A fitted model's guesses for known or invented materials (not simulated directly).

Calculations on MnGaSbO5 (space group Pbam) with ML-r2SCAN+U and HSE06 yield a high-frequency dielectric constant of 3.79.
Calculations on K2Sr8Te9 (space group P2/m) with ML-DFT (r2SCAN) yield an ion-clamped dielectric constant (r²SCAN) of 4.92.